Estimated by a model fitted to DFT

1. R-3m Bi4Se3(0001) on Pm-3m LaZn(110): ML-predicted r²SCAN+rVV10 work of separation (WoS) 1.95 J/m2
2. perovskite CaSnO₃ (100) with a cubic ScF₃ (110) overlayer: ML-predicted r²SCAN+rVV10 work of separation (WoS) 2.46 J/m2
3. film of V (110) on Mo-ended Mo₂B (001): ML-predicted r²SCAN+rVV10 (remark: this method has passed no lab check, and failed one on pairs that react) interfacial cleavage energy 5.65 J/m2
4. film of Co (0001) on polar orthorhombic hafnia-type ZrO₂ (110): ML-predicted r²SCAN+rVV10 (remark: this method failed a lab check: a work of adhesion's change between two substrates) interfacial cleavage energy 1.71 J/m2